Estimates from a network trained on simulations for real and hypothetical materials (not first-principles results)

NaSrI2Br [Pnma] was studied in ML-r²SCAN, where its estimated bandgap equals 4.5 eV.

La<sub>2</sub>Cu<sub>4</sub>Pt<sub>2</sub>Au<sub>3</sub> [#174] was studied in ML-r²SCAN, where its estimated bandgap equals 0.0 eV.

Within ML-r²SCAN, La3Mg9Mn2 [Immm] is found to have an estimated bandgap of 0.0 eV.

Within ML-r²SCAN, BaCa<sub>4</sub>Os<sub>2</sub>InGe [#160] is found to have an estimated bandgap of 0.0 eV.

Within ML-r²SCAN, ScPdAg<sub>2</sub> [#139] is found to have an estimated bandgap of 0.0 eV.

Within ML-r²SCAN, Sc<sub>8</sub>Al<sub>9</sub>FeIr<sub>2</sub>Rh<sub>4</sub> [#22] is found to have an estimated bandgap of 0.0 eV.

Within ML-r2SCAN+rVV10, K<sub>4</sub>ZnTe<sub>2</sub> [#74] is found to have an estimated bandgap of 1.4 eV.

CrCo2SiAs2S9 [C2] was studied in ML-r2SCANh, where its estimated bandgap equals 1.4 eV.

HfGe<sub>3</sub>Se [#176] was studied in ML-r²SCAN, where its estimated bandgap equals 0.0 eV.

Within ML-r²SCAN, Ga<sub>2</sub>Re<sub>3</sub>Si<sub>2</sub> [#8] is found to have an estimated bandgap of 0.0 eV.

PrMnGa4B6 [P4/mmm] was studied in ML-r²SCAN (remark: 4f levels left out), where its estimated bandgap equals 0.0 eV.

Within ML-r²SCAN, Ag2SeP2 [Cmcm] is found to have an estimated bandgap of 0.1 eV.

Ca<sub>4</sub>Al<sub>3</sub>Cu<sub>3</sub>O<sub>6</sub> [#121] was studied in ML-r²SCAN, where its estimated bandgap equals 0.0 eV.

Within ML-r²SCAN, SrVRhAs<sub>2</sub> [#119] is found to have an estimated bandgap of 0.0 eV.

Within ML-r2SCAN+rVV10, Ba<sub>3</sub>S<sub>2</sub>Te [#164] is found to have an estimated bandgap of 1.9 eV.

Rb<sub>2</sub>CdI<sub>2</sub>Cl<sub>2</sub> [#40] was studied in ML-r2SCAN+rVV10, where its estimated bandgap equals 3.7 eV.